These calculated values have been blurred a little, so none is exact

According to approximate HSE06, the complex formed by a substitutional Sc impurity at the Hf site and a substitutional Si impurity at the Hf site in baddeleyite-type hafnium oxide has an ε(0/−1) − Ev of 1.25 eV.